{"compound": "SrZrO3/NaTaO3, coherently strained to (001)-oriented AgNbO3", "method": "an ML model of a dielectric-dependent hybrid with spin–orbit coupling", "remark": "this method failed a lab check", "VBM of SrZrO3 relative to NaTaO3 [eV]": -0.14}
{"compound": "tetragonal CdCaRb2F6", "space_group": "P4/mcc", "method": "ML-r2SCAN+D4", "shear modulus G [GPa]": 25.2}
{"compound": "glassy Nb0.3Ga0.11As0.21Se0.38", "method": "ML-r2SCAN+rVV10", "remark": "a learned potential made the glass", "mass density (ρ) [g/cm^3]": 5.58}
{"compound": "monoclinic Cu3GeSe2Te2", "space_group": "C2", "method": "ML-r²SCAN", "bulk modulus K [GPa]": 64}
{"compound": "cubic cobalt triarsenide", "space_group": "Im-3", "system": "substitutional N impurity at the As site, growth conditions giving the lowest defect formation energy", "method": "ML-r2SCAN with HSE06 band edges", "remark": "further charges may be stable", "formation energy (EF = Eg/2) [eV]": 3.67}
{"compound": "monoclinic cadmium metaphosphate", "space_group": "C2/m", "method": "ML-HSE", "ΔEf [eV atom⁻¹]": -2.07}
{"compound": "trigonal YLi3N2", "space_group": "P-3m1", "system": "neutral vacant N site, nitrogen-rich environment", "method": "ML-r²SCAN", "ΔEf [eV]": 4.28}
{"compound": "monoclinic C16H13NO5S2Se", "space_group": "P21", "method": "ML-HSE", "predicted bandgap energy [eV]": 3.79}
{"compound": "tetragonal OsRuYSi2", "space_group": "I-4m2", "method": "ML-r²SCAN", "bulk modulus K [GPa]": 167}
{"compound": "glassy HfNbYOxNy (Hf:Nb:Y = 50:39:11, O:N = 60:40)", "method": "ML-r²SCAN", "remark": "a learned potential made the glass", "dielectric constant κ (static)": 25.9}
{"compound": "In", "space_group": "I41/amd", "system": "dilute Ta solute", "method": "ML-r²SCAN", "solution energy E_sol (elemental solute reference) [eV]": 1.95}
{"compound": "monoclinic GaTi2Si2", "space_group": "C2/m", "method": "ML-r²SCAN", "ωp [eV]": 2.83}